Machine-learning estimates, not calculations

1. P-6m2 TaN(11-20) on I4/mmm VNi3(001): ML-r2SCAN+rVV10 ideal work of separation 4.4 J/m^2
2. CuPd(110)/Y2Si2O7(111) (thortveitite type) interface: ML-r2SCAN+rVV10 (remark: this method failed a lab check: a work of adhesion's change between two substrates) ideal work of separation 0.9 J/m^2
3. LiPb(10-11) deposited on Pd2Ge(11-21): ML-r2SCAN+rVV10 ideal work of separation 1.7 J/m^2
4. Bi2O2S(021) deposited on Ba2NF(0001): ML-r2SCAN+rVV10 ideal work of separation 0.6 J/m^2
5. Co(0001)/Ga2O3(010) (β-gallia structure) interface: ML-r2SCAN+rVV10 (remark: this method failed a lab check: a work of adhesion's change between two substrates) ideal work of separation 2.1 J/m^2
6. In(101)/TaSi2(10−11) (C40 type) interface: ML-r2SCAN+rVV10 (remark: this method has passed no lab check, and failed one on pairs that react) ideal work of separation 1.7 J/m^2
7. AlTi4N3(0001) deposited on CaMg2As2(0001): ML-r2SCAN+rVV10 (remark: this method failed a lab check: work of separation) ideal work of separation 1.9 J/m^2
8. P-3m1 TiTe2(0001) on Pnma PdSi(101): ML-r2SCAN+rVV10 ideal work of separation 0.9 J/m^2
9. ScPt3(100) deposited on CdF2(111): ML-r2SCAN+rVV10 (remark: this method failed a lab check: work of separation) ideal work of separation 1.4 J/m^2
10. YCuO2(10-10) deposited on Bi2O2Se(101): ML-r2SCAN+rVV10 ideal work of separation 0.5 J/m^2
11. YMg(100) deposited on CdCN2(01-12): ML-r2SCAN+rVV10 (remark: this method failed a lab check: work of separation) ideal work of separation 2.4 J/m^2
12. CaS(100) deposited on MgSe(100): ML-r2SCAN+rVV10 ideal work of separation 1.1 J/m^2
13. Ti5Al2C3(0001) deposited on Cu3Au(100): ML-r2SCAN+rVV10 ideal work of separation 4.2 J/m^2
14. Fm-3m Mg2Ge(111) on F-43m GaAs(111)B: ML-r2SCAN+rVV10 ideal work of separation 1.2 J/m^2
15. ScNiSb(110) deposited on NiCl2(0001): ML-r2SCAN+rVV10 ideal work of separation 0.4 J/m^2
16. Fm-3m Pt(111) on Pnma LaFeO3(110): ML-r2SCAN+rVV10 (remark: this method failed a lab check: work of separation) ideal work of separation 1.4 J/m^2
17. Sn(101) deposited on TbPO4(110): ML-r2SCAN+rVV10 (remark: this method failed a lab check: work of separation) ideal work of separation 0.4 J/m^2
18. VB(001) deposited on RuB2(100): ML-r2SCAN+rVV10 ideal work of separation 5 J/m^2
19. P6/mmm VB2(10-12) on Fm-3m KBr(100): ML-r2SCAN+rVV10 (remark: this method failed a lab check: work of separation) ideal work of separation 0.7 J/m^2
20. NbB(010) deposited on Hf3Te2(001): ML-r2SCAN+rVV10 ideal work of separation 1.8 J/m^2
21. Ta2Si(211) deposited on Ti2Se(010): ML-r2SCAN+rVV10 ideal work of separation 3.3 J/m^2
22. Ag(001)/Nb2C(0001) (anti-CdI2 type) interface: ML-r2SCAN+rVV10 (remark: this method has passed no lab check, and failed one on pairs that react) ideal work of separation 3.2 J/m^2
23. rhombohedral LaAlO3(01-12) deposited on OsSi(100): ML-r2SCAN+rVV10 ideal work of separation 1.6 J/m^2
24. P6/mmm SrAg5(10-10) on Cmcm InVO4(010): ML-r2SCAN+rVV10 (remark: this method failed a lab check: work of separation) ideal work of separation 2 J/m^2